Task: estimate the ML-r2SCAN+rVV10 result for a NbC(100) contact to ZrSe3 monolayer.
Answer: unrelaxed W_sep 1.17 J/m^2

Task: estimate the ML-r2SCAN+rVV10 result for an In(001) contact to SnO monolayer.
Answer: unrelaxed W_sep 0.34 J/m^2

Q: What does ML-r2SCAN+rVV10 give for a ZrN(100) contact to phosphorene monolayer?
A: The unrelaxed W_sep is 1.40 J/m^2.

Task: estimate the ML-r2SCAN+rVV10 result for an IrO2(110) contact to PtTe2 monolayer.
Answer: unrelaxed W_sep 1.19 J/m^2